Pt1 S3 Sr6 Te5 (space group No. 216), at 300 K by ML-r2SCAN+rVV10 → isotopically pure κph 1.05 W/mK
Cs3 K3 Rb6 Re12 Se1 Te29 (space group No. 146), temperature: 300 by ML-r2SCAN+rVV10 → Tr(κL)/3 of the isotopically pure material at 300 K (BTE, r2SCAN functional) 0.252 W/mK
Sr2ScSbO6 (space group P21/c), at 300 K by ML-r²SCAN → isotopically pure κph 3.7 W/mK
Nb-doped TeO2 glass (23 cation % Nb) by ML-r²SCAN (remark: a learned potential made the glass) → static dielectric constant 26.1
stack of two Mg2Ga2Te5 monolayers by ML-r2SCAN+rVV10 (remark: this method failed a lab check) → work of adhesion 0.245 J m-2
film of P4/mmm MnIr (110) on Pnma CaSc2O4 (001) by ML-r2SCAN+rVV10 (remark: this method failed a lab check) → interfacial work of separation 1.72 J m-2
a-Al0.7Tm0.3O1.5–1L-WSe2 interface by ML-r2SCAN with hybrid band edges (remark: a learned potential made the glass; this method failed a lab check; 4f levels left out) → conduction band offset (Al0.7Tm0.3O1.5 relative to WSe2) 1.77 eV
O9 V3 Y1 (space group No. 5) by ML-r²SCAN (remark: without LO-TO splitting) → ω_max(Γ) 1019 cm-1
Zn0.625Mg0.375Se0.75Te0.25/In0.25Al0.75As0.5625Sb0.4375 interface grown on GaSb(001) by ML-HSE06 + spin-orbit coupling (remark: this method failed a lab check) → CBO (In0.25Al0.75As0.5625Sb0.4375 relative to Zn0.625Mg0.375Se0.75Te0.25) 0.23 eV
LaCo2Ge (space group P63/mmc) by ML-r²SCAN → electron-phonon resistivity at 300 K 33.6 μΩ cm
Ba1 Ni1 O2 (space group No. 68) by ML-r2SCAN, quasi-harmonic to first order → mean linear thermal expansion coefficient at 300 K from r2SCAN 12.8 10⁻⁶/K
O4 Sn1 Zr1 (space group No. 4), vacancy-mediated O self-diffusion, ion charge: -2, path: the easiest by ML-r2SCAN on a learned potential's paths → migration energy ΔEm 0.91 eV
Pna21 MgSiN2(120) on F-43m InP(110) by ML-r2SCAN+rVV10 with HSE06 band edges → VBO (MgSiN2 relative to InP) -1.34 eV
film of F-43m ZnSe (110) on Cmcm HfTe5 (010) by ML-r2SCAN+rVV10 (remark: this method failed a lab check) → interfacial work of separation 0.22 J m-2
LaCu2/InGaP2 (110) contact by ML-r2SCAN with HSE06 band edges (remark: this method failed a lab check) → Schottky barrier to the conduction band 0.73 eV
film of Fm-3m Al (110) on R-3m CuInO2 (01-12) by ML-r2SCAN+rVV10 (remark: this method failed a lab check) → interfacial work of separation 1.60 J m-2